Machine-learning estimates, not calculations

V_O-mediated S_O diffusion in bixbyite scandium oxide (neutral) was studied in surrogate HSE06, where its migration barrier equals 3.25 eV.
Within ML-predicted HSE06, the Si_O–Cu_Ge complex in quartz-type germanium dioxide is found to have an Eb for Cu_Ge (q = 0) + Si_O (q = +4) → (Cu_Ge-Si_O) (q = +4) (energy cost of separating the pair) of 7.27 eV.
Within surrogate HSE06, the Nb_Hf–Li_Hf complex in monoclinic hafnium oxide is found to have an Eb for Li_Hf (q = -1) + Nb_Hf (q = +1) → (Li_Hf-Nb_Hf) (q = 0) (energy cost of separating the pair) of 0.47 eV.
Within ML-HSE06, the Cu_i–Sr_Si complex in alpha-quartz silica is found to have an Eb for Sr_Si (q = 0) + Cu_i (q = +1) → (Sr_Si-Cu_i) (q = +1) (energy cost of separating the pair) of 2.77 eV.
The V_O–P_In complex in cubic indium oxide was studied in ML-predicted HSE06, where its Eb for neutral pair from neutral constituents (energy cost of separating the pair) equals 1.11 eV.
Within ML-HSE06, the Zr_Cd–Ga_Cd complex in CdTe (cadmium telluride) is found to have an Eb for EF at the CBM (energy cost of separating the pair) of 0.11 eV.
Within surrogate HSE06, the Cl_i–C_O complex in rutile tin dioxide (P4_2/mnm, tetragonal) is found to have an Eb for neutral pair from neutral constituents (energy cost of separating the pair) of 2.17 eV.
Be on Si's site next to interstitial Cu in 4H-SiC (P63mc) was studied in ML-HSE06, where its Eb for EF at midgap (energy cost of separating the pair) equals 2.29 eV.
Mo on Ga's site next to S on O's site in β-Ga2O3 (C2/m) was studied in ML-predicted HSE06, where its Eb for Mo_Ga (q = 0) + S_O (q = 0) → (Mo_Ga-S_O) (q = 0) (energy cost of separating the pair) equals 0.06 eV.
Within ML-estimated HSE06, Sb on Zn's site next to a vacancy of O in wurtzite ZnO (P63mc) is found to have an Eb for EF at the CBM (energy cost of separating the pair) of -1.12 eV.
Within ML-predicted HSE06, interstitial Mn next to interstitial O in diamond cubic Si (Fd-3m) is found to have an Eb for Mn_i (q = +2) + O_i (q = 0) → (Mn_i-O_i) (q = +2) (energy cost of separating the pair) of 0.62 eV.
The Fe_Cu–Fe_Cu complex in cuprite cuprous oxide was studied in ML-predicted HSE06, where its Eb for EF at the CBM (energy cost of separating the pair) equals 0.14 eV.
Within estimated HSE06, the Sn_Ga–P_Ga complex in GaAs (gallium arsenide) is found to have an Eb for P_Ga (q = 0) + Sn_Ga (q = +1) → (P_Ga-Sn_Ga) (q = +1) (energy cost of separating the pair) of 0.21 eV.
Cu on Ga's site next to interstitial N in wurtzite GaN (P63mc) was studied in estimated HSE06, where its Eb for neutral pair from neutral constituents (energy cost of separating the pair) equals 3.19 eV.
Within ML-HSE06, Y on B's site next to interstitial Co in h-BN (P63/mmc) is found to have an Eb for EF at the VBM (energy cost of separating the pair) of 0.15 eV.
Within ML-predicted HSE06, the Mo_Al–Mg_Al complex in alpha-alumina (R-3c, rhombohedral) (remark: shallow levels aren't counted) is found to have a (−2/−3) defect level above the top of the valence band of 8.04 eV.